Machine-learning estimates, not calculations

When LuMg(100) on top of Nb3Au(100) is calculated with ML-r2SCAN+rVV10, the work of separation W_sep is 3.5 J/m2.
When P4/mbm V3B2(201) on I4/mcm SrS2(112) is calculated with ML-r2SCAN+rVV10 (remark: this method failed a lab check: work of separation), the work of separation W_sep is 3 J/m2.
We ran ML-r2SCAN+rVV10 on the interface between calcium(111) and hafnium silicate (101) (remark: this method failed a lab check: a work of adhesion's change between two substrates) and found that its work of separation W_sep is 1.6 J/m2.
When LaCd(100) on top of MgAs4(101) is calculated with ML-r2SCAN+rVV10 (remark: this method failed a lab check: work of separation), the work of separation W_sep is 2.7 J/m2.
We ran ML-r2SCAN+rVV10 on Pm-3m LaPb3(110) on Fm-3m HfO2(110) (remark: this method failed a lab check: work of separation) and found that its work of separation W_sep is 1.5 J/m2.
We ran ML-r2SCAN+rVV10 on TmTl(110) on top of bcc tungsten(110) and found that its work of separation W_sep is 3.2 J/m2.
When tantalum dioxide (100) on top of nickel monosilicide (111) is calculated with ML-r2SCAN+rVV10, the work of separation W_sep is 1.6 J/m2.
We ran ML-r2SCAN+rVV10 on dimolybdenum nitride (101) on top of titanium carbide (100) and found that its work of separation W_sep is 4 J/m2.